These calculated values have been blurred a little, so none is exact.

Result for gallium incorporated in the film on the silicon site surrounded by 2 titanium and 4 silicon atoms (site 1) in sample 6 of silicon contacted with amorphous Ti₀.₅₀Si₀.₅₀, approximate r2SCAN (VASP, unrelaxed) level, change in electron Schottky barrier height: 0.08 eV.
Next is a defect pair of O-site N and Zr-site Sc in monoclinic zirconium(IV) oxide (remark: N_O–Sc_Zr(0) is lower with its parts further apart), where approximate HSE06 puts the association energy (positive if bound) for neutral pair from neutral constituents at 1.5 eV.
For In0.0625Al0.9375N/Al0.75Ga0.25N on In0.0625Al0.9375N(0001) (remark: this method failed a lab check: barrier for holes), the valence band step from Al₀.₇₅Ga₀.₂₅N to In₀.₀₆₂₅Al₀.₉₃₇₅N expected from approximate HSE06 with spin–orbit coupling is about -0.02 eV.
Property: E(Ga site, bulk GaN) − E(main interface site); system: Sn in place of Ga or In at the interface of In0.25Ga0.75N on GaN(0001) (2.85×10¹⁴ per cm²); approximate HSE06 value: 0.3 eV.
In approximate r2SCAN, the diffusion activation energy Q associated with diffusion of the Mo_Ag-V_Ag complex in fcc metallic silver is about 1.43 eV.
[approximate r2SCAN] The free energy of grain boundary segregation for platinum containing dissolved bismuth at 600 kelvin is -0.8 eV.
For Zr migration by the interstitial mechanism in YOF (R-3m, rhombohedral, charge +2, unpaired electrons: 2) (remark: In r2SCAN the search met a form with two or more host atoms on other elements' sites, 4.4 eV under the path's top; If the spin changes on the way, to 0 unpaired electrons, the barrier in r2SCAN could be as low as 4.44 eV; If the spin changes on the way, to 0 unpaired electrons, the barrier in HSE06 could be as low as 4.43 eV), the barrier to migration along the (0 0 1) plane expected from approximate HSE06 is 4.7 eV.
The approximate HSE06 prediction for the energy at the Ge site in the second atomic layer of Si₀.₅Ge₀.₅ relative to the main interface site of Pb substituting for Ge or Si at the Si₀.₅Ge₀.₅/Si(001) heterointerface (1.69×10¹⁴/cm²) (remark: the alloy is an ordered stand-in) is about 0.0 eV.
We consider Mg migration by the vacancy mechanism in GaSb (F-43m, zinc-blende, on Ga's site, paired with a vacancy of Ga, charge -4) (remark: The guest and the vacancy have formal charges of one sign, so they may repel, and be kept together only by the definition; In r2SCAN a form with the empty site further from the guest, or the host further rearranged, lies up to 0.1 eV below the lowest compact form; The r2SCAN search in 128 sites also met a path whose top is at only about 1.6 eV), for which the approximate r2SCAN E_mig for 3D diffusion is 1.83 eV.
Method: approximate HSE06; property: E(0/1-) - E_VBM; structure: a defect pair of Ga-site Fe and a N interstitial in wurtzite gallium mononitride; value: 2.60 eV.
